Calculated results with some random noise added

| Compound | Symmetry | Case | Method | Remark | Result |
|---|---|---|---|---|---|
| zinc blende indium phosphide | - | migration of the Ti interstitial, +4 charge state | approximate r²SCAN | - | migration barrier in all three dimensions 2.44 eV |
| quartz (silica) | P3<sub>2</sub>21 | pair made of Zr substituting for Si and a Si monovacancy (Zr<sub>Si</sub>–V<sub>Si</sub>) | approximate HSE06 | Zr_Si–v_Si can rearrange into a lower defect | association energy for (Zr<sub>Si</sub>-V<sub>Si</sub>)<sup>0</sup> from Zr<sub>Si</sub><sup>0</sup> + V<sub>Si</sub><sup>0</sup> (> 0 is attractive) 2.25 eV |
| fluorite-type calcium fluoride | - | migration of the Sb interstitial, +3 charge state | approximate r²SCAN | 4 of the search's elastic bands or relaxations gave no result, which could hide a lower path; r2SCAN's barrier changed by -0.60 eV from the smaller supercell to the larger, so it may not be converged in the cell's size | migration barrier in all three dimensions 2.03 eV |
| o-hafnium oxide | Pca2<sub>1</sub> | pair made of Si substituting for Hf and Y substituting for Hf (Si<sub>Hf</sub>–Y<sub>Hf</sub>) | approximate HSE06 | - | association energy for (Si<sub>Hf</sub>-Y<sub>Hf</sub>)<sup>0</sup> from Si<sub>Hf</sub><sup>+1</sup> + Y<sub>Hf</sub><sup>-1</sup> (> 0 is attractive) 0.44 eV |